ML-r2SCAN+rVV10 predicts that ilmenite-type MgTiO3(0001) with a Pd(111) overlayer (remark: this method failed a lab check) has a work of separation of 1.0 J/m².

ML-r2SCAN predicts that GaCu4Y5 (P4/mmm) has an estimated E_g of 0.0 eV.